Rough figures, taken from calculations and perturbed at random

| Formula | Case | Theory | Remark | Result |
|---|---|---|---|---|
| monoclinic HfO2 | Sn_Hf substitutional defect paired with the O_i defect at nearest-neighbour distance | approximate HSE06 | the host may rearrange around Sn_Hf–O_i(-4) | binding energy (positive if they attract) (Fermi level at the conduction band's bottom) -0.52 eV |
| alpha-quartz SiO2 | Mg substituting for Si and the Hf_Si substitutional defect on neighbouring sites | approximate HSE06 | - | defect-pair binding energy for Hf_Si(0) + Mg_Si(-1) → Hf_Si–Mg_Si(-1) 0.74 eV |